These calculated values have been blurred a little, so none is exact.

Evaluating the electron barrier for Ca5Au3 in contact with Si(100) (remark: this method failed its lab check) with approximate r²SCAN with HSE06 band edges gives 0.0 eV.
For the work of separation of Pm-3n V3Si(100) on P63/mmc V2AlC(0001), approximate r²SCAN+rVV10 yields 5.18 J/m².
Approximate r²SCAN predicts the segregation energy (from the interior of Al0.5Ga0.5As) for an interstitial fluorine atom at the interface of Al0.5Ga0.5As grown on (001)-oriented GaAs (0.78×10¹⁴ per cm²) to be about -0.1 eV.
With the approximate r²SCAN (Ansatz) functional, the segregation energy per defect for a Σ9(221) grain boundary in Co with C at interstitial sites 1 and 3 works out to about -0.5 eV.
For GdSi in contact with Si(100), with Ir segregated at the interface (remark: this method failed its lab check; 4f levels left out), the hole barrier at the approximate r²SCAN with HSE06 band edges level of theory is about 0.5 eV.
Method: approximate r²SCAN; property: binding energy (positive if they attract) (F_O(+1) + N_O(+4) → F_O–N_O(+5)); structure: the N_{O}-F_{O} complex in A-La2O3 (remark: the host may rearrange around F_O–N_O(+5); F_O–N_O(+5) may not be converged; N_O(+4) may not be converged); value: about -0.4 eV.
The predicted hole barrier from the first layer into the second for the In0.125Al0.875P0.8125Sb0.1875–Ge heterointerface, coherently strained to (110)-oriented GaAs, using approximate HSE06 with spin–orbit coupling, is -1.04 eV.
